Surrogate-model predictions

F-43m TiNiSn(110) on Fd-3m Gd2Sn2O7(110) by ML-predicted r2SCAN+rVV10 => separation work 1.7 J m⁻²
P21/m NbSe3(001) on Fm-3m Cu(110) by ML-predicted r2SCAN+rVV10 => separation work 1.7 J m⁻²
Pd(110) on top of BaMgF$_4$(010) by ML-predicted r2SCAN+rVV10 (remark: this method failed a lab check: work of separation) => separation work 0.5 J m⁻²
AlSb(100) on top of CdSnAs$_2$(100) by ML-predicted r2SCAN+rVV10 => separation work 1.5 J m⁻²
Ti$_3$O(0001) on top of FeNi$_3$(110) by ML-predicted r2SCAN+rVV10 => separation work 5.6 J m⁻²
CuAu(101) on Ta-ended TaN(0001) (ε-TaN structure) by ML-predicted r2SCAN+rVV10 (remark: this method has passed no lab check, and failed one on pairs that react) => ideal work of separation (W$_{sep}$) 4.5 J m⁻²
FeRh(100) on top of BiCuS$_2$(001) by ML-predicted r2SCAN+rVV10 (remark: this method failed a lab check: work of separation) => separation work 2.9 J m⁻²
PaIr$_3$(100) on top of InSb(100) by ML-predicted r2SCAN+rVV10 (remark: this method failed a lab check: work of separation) => separation work 3.3 J m⁻²
Fm-3m BaO(100) on Pnma Na2S5(011) by ML-predicted r2SCAN+rVV10 => separation work 0.4 J m⁻²
Fm-3m VH2(111) on Pnma BaI2(001) by ML-predicted r2SCAN+rVV10 (remark: this method failed a lab check: work of separation) => separation work 0.4 J m⁻²
F-43m AlSb(110) on Fd-3m ZnGa2O4(110) by ML-predicted r2SCAN+rVV10 => separation work 1.6 J m⁻²
Cr$_5$B$_3$(112) on top of SnS$_2$(0001) by ML-predicted r2SCAN+rVV10 (remark: this method failed a lab check: work of separation) => separation work 3.6 J m⁻²
hexagonal NbN(10$\bar{1}$0) on top of Ta$_3$S$_2$(010) by ML-predicted r2SCAN+rVV10 => separation work 0.4 J m⁻²
Bi$_4$Si$_3$O$_{12}$(110) on top of InAs(110) by ML-predicted r2SCAN+rVV10 => separation work 0.5 J m⁻²
Mo$_3$Si(110) on top of Ag$_2$SeO$_4$(011) by ML-predicted r2SCAN+rVV10 (remark: this method failed a lab check: work of separation) => separation work 3.3 J m⁻²
Pm-3n V3Si(100) on Pm-3m HoRh(100) by ML-predicted r2SCAN+rVV10 => separation work 4.8 J m⁻²
tetragonal YSi$_2$(001) on top of KMgF$_3$(100) by ML-predicted r2SCAN+rVV10 (remark: this method failed a lab check: work of separation) => separation work 0.5 J m⁻²
NbB(010) on top of VN(100) by ML-predicted r2SCAN+rVV10 => separation work 3.3 J m⁻²
TaRu(111) on top of FeSe$_2$(101) by ML-predicted r2SCAN+rVV10 (remark: this method failed a lab check: work of separation) => separation work 2.7 J m⁻²
Pd(100) on top of In$_6$S$_7$(001) by ML-predicted r2SCAN+rVV10 (remark: this method failed a lab check: work of separation) => separation work 2 J m⁻²
VB$_2$(10$\bar{1}$1) on top of Ca$_3$WO$_6$(10$\bar{1}$) by ML-predicted r2SCAN+rVV10 (remark: this method failed a lab check: work of separation) => separation work 1.3 J m⁻²
P-3m1 Nd2O3(01-11) on P63/mmc WSe2(0001) by ML-predicted r2SCAN+rVV10 => separation work 0.4 J m⁻²
W$_2$B(211) on top of LaAsTe(001) by ML-predicted r2SCAN+rVV10 (remark: this method failed a lab check: work of separation) => separation work 2.2 J m⁻²
PtSb(10$\bar{1}$1) on top of HgCdTe$_2$(001) [zincblende (100)] by ML-predicted r2SCAN+rVV10 (remark: this method failed a lab check: work of separation) => separation work 0.9 J m⁻²
Ta$_2$GaC(0001) on top of ZrRu(100) by ML-predicted r2SCAN+rVV10 => separation work 5.4 J m⁻²
CoAl(110) on a LaScO$_3$(100) substrate by ML-predicted r2SCAN+rVV10 (remark: this method failed a lab check: a work of adhesion's change between two substrates) => ideal work of separation (W$_{sep}$) 1.4 J m⁻²
P63/mmc V2AlC(0001) on R-3m Bi2Te3(0001) by ML-predicted r2SCAN+rVV10 (remark: this method failed a lab check: work of separation) => separation work 2.6 J m⁻²
CuAu$_3$(100) on top of NbRuSb(110) by ML-predicted r2SCAN+rVV10 (remark: this method failed a lab check: work of separation) => separation work 2.8 J m⁻²
PtSb(10$\bar{1}$0) on top of Re(10$\bar{1}$0) by ML-predicted r2SCAN+rVV10 => separation work 2.9 J m⁻²
Al(100) on top of Cs$_2$O(0001) by ML-predicted r2SCAN+rVV10 (remark: this method failed a lab check: work of separation) => separation work 0.4 J m⁻²
PbCl$_2$(100) on top of CaGeN$_2$(110) by ML-predicted r2SCAN+rVV10 => separation work 0.7 J m⁻²
CaWO$_4$(001) on top of BaNb$_2$O$_6$(010) by ML-predicted r2SCAN+rVV10 => separation work 0.6 J m⁻²